{"compound": "TeSe", "space_group": "P1, #1", "system": "F_Se center", "method": "ML-DD-RSH-CAM", "remark": "further charges may be stable", "(1+/0) level relative to the valence band maximum [eV]": 0.49}
{"compound": "Ca3Al3NbSi2O14", "space_group": "P321", "system": "interstitial H", "method": "ML-r²SCAN with HSE06 band edges", "remark": "further charges may be stable", "(1+/0) level relative to the valence band maximum [eV]": 4.34}
{"compound": "Bi2Mg9Te6", "space_group": "I213, #199", "system": "H_i center", "method": "ML-r²SCAN+rVV10 with HSE06 band edges", "remark": "further charges may be stable", "(1+/0) level relative to the valence band maximum [eV]": 0.86}
{"compound": "Li2Mg2(SO4)3", "space_group": "Pbcn", "system": "C on O's site", "method": "ML-HSE06 hybrid DFT", "remark": "further charges may be stable", "(1+/0) level relative to the valence band maximum [eV]": 3.60}
{"compound": "PbTi3O7", "space_group": "P21/m, #11", "system": "Bi_Pb center", "method": "ML-HSE06 hybrid DFT", "remark": "further charges may be stable", "(1+/0) level relative to the valence band maximum [eV]": 3.06}
{"compound": "NaLi7In8O16", "space_group": "R-3m, #166", "system": "O_i center", "method": "ML-r²SCAN with HSE06 band edges", "remark": "further charges may be stable", "(1+/0) level relative to the valence band maximum [eV]": 1.10}
{"compound": "Rb2ZnH4", "space_group": "Pnma", "system": "U on Zn's site", "method": "ML-DD-RSH-CAM", "remark": "further charges may be stable", "(1+/0) level relative to the valence band maximum [eV]": 4.56}
{"compound": "KSmO2", "space_group": "R-3m, #166", "system": "Zr_Sm center", "method": "ML-DD-RSH-CAM", "remark": "further charges may be stable; 4f levels left out", "(1+/0) level relative to the valence band maximum [eV]": 6.29}